We used a machine-learned model to estimate what the named method would give for every value below; these are not calculations or measurements. Some random noise has been added.

At the ML-r2SCAN level, the best-site segregation energy (interface minus semiconductor interior) for the TiSb (relaxed from COD 1531830)/Si(001) heterointerface hosting Te on the Si sublattice (remark: an idealized interface) is -2.19 eV.
For the N_i defect at the interface that Si(110) forms with Ni3Ge (remark: an idealized interface), ML-r2SCAN gives the best-site segregation energy (interface minus semiconductor interior) as -1.8 eV.
Density functional theory with ML-r2SCAN puts the segregation energy per dopant atom for one N atom in an interstitial position at the SiGe(001) face beneath a layer of Sr (remark: an idealized interface) at about -2.7 eV.
Result for substitutional Sn on the Si site at the interface between VIr (relaxed from COD 2310206) and Si(001) (remark: an idealized interface), ML-r2SCAN level, interfacial segregation energy: about -0.5 eV.
The short answer is that the ML-r2SCAN dopant segregation energy (best interface site relative to the semiconductor interior, negative if the interface is preferred) for Sn at a site normally held by Ge at the interface between C49-TiSi2 and Ge(111) (remark: an idealized interface) is about -0.3 eV.
Based on ML-r2SCAN, the interfacial segregation energy for substitutional Se at the interface of Pt3Si (cementite type) on Ge(111) (remark: an idealized interface) is estimated at -1.9 eV.
Going by ML-r2SCAN, the energy of segregation (dopant at the optimal interface site minus dopant in the semiconductor) for the Ga_Si substitutional defect at the V3Ge/Si(001) interface (remark: an idealized interface) should be about -1.0 eV.
Question: For Sn at a site normally held by Si sitting between the TaC film and the SiGe(110) surface (remark: an idealized interface), what is the dopant segregation energy (positive if the dopant prefers the semiconductor interior to every interface site) in ML-r2SCAN? Answer: 0.0 eV.
When Te on a host lattice site at the boundary between Si(001) and a film of HfN (rock salt) (remark: an idealized interface) is treated with ML-r2SCAN, the dopant segregation energy (positive if the dopant prefers the semiconductor interior to every interface site) is -0.9 eV.
For an interface between Al (fcc) and SiGe(110) containing interstitial Ru (remark: an idealized interface), the segregation energy per dopant atom expected from ML-r2SCAN is -3.6 eV.
Turning to the ZrCr2/Si(001) heterointerface hosting one F atom in an interstitial position (remark: an idealized interface), the ML-r2SCAN segregation energy per dopant atom amounts to about -1.3 eV.
In the ML-r2SCAN description of the Nb interstitial at the plane of contact between PdSn3 and Si(110) (remark: an idealized interface), the solute segregation energy (energy with the dopant at its preferred interface site less that with it in the semiconductor) is -1.45 eV.
The segregation energy obtained with ML-r2SCAN for ZrRh3 on Si(001) with substitutional Be on the Si site at the interface (remark: an idealized interface) is -1.74 eV.
Next is the O interstitial at the interface of Ge(110) with an overlayer of TaRh3 (relaxed from COD 1537859) (remark: an idealized interface), where ML-r2SCAN puts the best-site segregation energy at about -1.1 eV.
ML-r2SCAN interface segregation energy (lowest-energy interface site minus semiconductor bulk site) for a substitutional Te atom at the interface of Ge(001) with an overlayer of Cd (remark: an idealized interface): -2.16 eV.
